Estimated by a model fitted to DFT

alpha-Al2O3 [R-3c], Zr on Al's site next to interstitial K
functional: surrogate HSE06
pair binding energy (Zr_Al′ + K_i× ⇌ (Zr_Al-K_i)′, positive = bound): 1.68 eV

monoclinic gallium oxide, Ca-Sn pair (Ca_Ga–Sn_Ga)
functional: ML-predicted HSE06
pair binding energy (Ca_Ga× + Sn_Ga• ⇌ (Ca_Ga-Sn_Ga)•, positive = bound): 0.14 eV

beta-silicon nitride, La-O pair (La_Si–O_i)
functional: ML-HSE06
pair binding energy (La_Si• + O_i× ⇌ (La_Si-O_i)•, positive = bound): 1.52 eV

2H-tungsten disulfide [P63/mmc], Ga-Ti pair (Ga_W–Ti_W)
functional: ML-HSE06
pair binding energy (Ga_W′ + Ti_W× ⇌ (Ga_W-Ti_W)′, positive = bound): 0.17 eV

diamond cubic Si [Fd-3m], interstitial Fe next to interstitial Ni
functional: ML-predicted HSE06
pair binding energy (Fe_i× + Ni_i× ⇌ (Fe_i-Ni_i)×, positive = bound): 0.18 eV

diamond-cubic germanium, Cu-Li pair (Cu_i–Li_i)
functional: ML-estimated HSE06
pair binding energy (EF at the CBM, positive = bound): 0.08 eV

tetragonal SrTiO3 [I4/mcm], Sc on Ti's site next to Zn on Ti's site
functional: estimated HSE06
pair binding energy (Sc_Ti′ + Zn_Ti′′ ⇌ (Sc_Ti-Zn_Ti)′′′, positive = bound): -0.24 eV

monoclinic ordered Hf0.5Zr0.5O2 [Pc], Li-N pair (Li_Zr–N_O), compositionally ordered alloy
functional: surrogate HSE06
pair binding energy (neutral defects, positive = bound): 3.96 eV